Machine-learning estimates, not calculations

## zinc-blende Si₀.₅Ge₀.₅, Coᵢ-P_Si pair, modeled as an ordered alloy
ML-estimated HSE06 results
remark: shallow levels aren't counted
ε(+/2+) − Ev: 0.58 eV

## 4H-SiC, Hf_Si-Au_C pair
ML-predicted HSE06 results
remark: shallow levels aren't counted
ε(-/0) − Ev: 1.5 eV

## low quartz (SiO₂), Liᵢ-Cuᵢ pair
surrogate HSE06 results
remark: shallow levels aren't counted
ε(2+/3+) − Ev: 0.89 eV

## GaP (gallium phosphide), Oᵢ-Fᵢ pair
surrogate HSE06 results
remark: shallow levels aren't counted
ε(-/+) − Ev: 0.46 eV